A fitted model's guesses for real and hypothetical materials (not simulated directly):

ML-r2SCAN run on tetragonal Sr3HfO5 (space group P4/nmm) finished: α_V/3 at room temperature = 10.8 ×10⁻⁶ K⁻¹
ML-r2SCAN run on H in Ta at 550 K finished: Gibbs energy of GB segregation = -0.62 eV
ML-PBEsol run on monoclinic ZrPt2Cu2 (space group C2/m) finished: electron-phonon resistivity at 300 K = 13.7 micro-ohm cm
ML-r2SCAN run on orthorhombic K2AgNbSe4 (space group Fddd) finished: electronic dielectric permittivity ε_el (r2SCAN meta-GGA) = 4.79
ML-r²SCAN with HSE06 band edges run on VNi3 deposited on AlGaN2 (000-1) (remark: this method failed a lab check) finished: Schottky barrier to the conduction band = 2.01 eV
ML-r²SCAN+rVV10 run on monoclinic MgAl2I8 (space group C2/m) finished: electron effective mass m* = 0.75 m_e
an ML model of the study of adsorption in HSE06+D4 (starting from r²SCAN+rVV10's structures) run on rhombohedral Ni3Rh3S8 (space group R-3m), (0001) face finished: S* adsorption energy ΔE_ads (hybrid DFT, HSE06+D4) = -0.07 eV
ML-r2SCAN run on tetragonal Pt8FeNi3 (space group P4/mmm) finished: predicted electronic band gap = 0.00 eV